These calculated values have been blurred a little, so none is exact

[approximate HSE06 hybrid DFT] TiO2 (space group P42/mnm), Cr migration by the interstitial mechanism, rutile, charge +3, unpaired electrons: 3 (remark: By the program's test, r2SCAN's top is a crossing of two electronic states, and not a smooth saddle): energy barrier for migration along [0 0 1] = 0.75 eV
[approximate HSE06 hybrid DFT] h-boron nitride, complex formed by aluminum replacing boron and oxygen replacing nitrogen: binding energy Eb (> 0 is attractive) for Al_B× + O_N× ⇌ (Al_B-O_N)× = 2.19 eV
[approximate HSE06 hybrid DFT] elemental silicon-I, complex formed by a tin substitutional and the nitrogen interstitial: binding energy Eb (> 0 is attractive) for Sn_Si× + N_i′ ⇌ (Sn_Si-N_i)′ = 0.59 eV
[approximate HSE06 hybrid DFT] alpha-Al2O3 (space group R-3c), C on O's site next to F on O's site (remark: C_O–F_O(-1) has rearranged away from the named sites): E_CBM - E(1-/3-) = 0.35 eV
[approximate HSE06 hybrid DFT] beta-trisilicon tetranitride, complex formed by carbon replacing nitrogen and a silicon-on-nitrogen antisite: binding energy Eb (> 0 is attractive) for C_N′ + Si_N′ ⇌ (C_N-Si_N)′′ = -0.21 eV
[approximate HSE06 hybrid DFT] wurtzite gallium(III) nitride (space group P6_3mc), complex formed by lithium replacing gallium and the beryllium interstitial (remark: Li_Ga–Be_i(0) can rearrange into a lower defect; Li_Ga–Be_i(0) is lower with its parts further apart; Li_Ga–Be_i can rearrange into a lower defect): binding energy Eb (> 0 is attractive) for Li_Ga′′ + Be_i•• ⇌ (Li_Ga-Be_i)× = 3.49 eV
[approximate HSE06 hybrid DFT] bixbyite In2O3 (space group Ia-3), N on O's site next to Zn on In's site: binding energy Eb (> 0 is attractive) for N_O•• + Zn_In′ ⇌ (N_O-Zn_In)• = 2.18 eV
[approximate HSE06 hybrid DFT] zinc-blende gallium(III) arsenide, complex formed by an arsenic-on-gallium antisite and beryllium replacing gallium: E(0/1-) - E_VBM = 1.07 eV
[approximate HSE06 hybrid DFT] ordered Hf0.5Zr0.5O2 (space group Pc), complex formed by nitrogen replacing oxygen and tungsten replacing hafnium, modeled as an ordered alloy (remark: a level of N_O–W_Hf may be missing): binding energy Eb (> 0 is attractive) for N_O′ + W_Hf• ⇌ (N_O-W_Hf)× = 1.19 eV
[approximate r2SCAN meta-GGA] zinc-blende boron monoarsenide (space group F-43m), interstitial bromine (Br_i) diffusion, singly positive: migration barrier for 3D diffusion = 0.73 eV
[approximate HSE06 hybrid DFT] diamond-cubic germanium, complex formed by a boron substitutional and a boron substitutional: binding energy Eb (> 0 is attractive) for p-type limit, EF = Ev = -0.57 eV
[approximate HSE06 hybrid DFT] cubic Y2O3 (space group Ia-3), Ca on Y's site next to Hf on Y's site: binding energy Eb (> 0 is attractive) for Ca_Y′ + Hf_Y× ⇌ (Ca_Y-Hf_Y)′ = 0 eV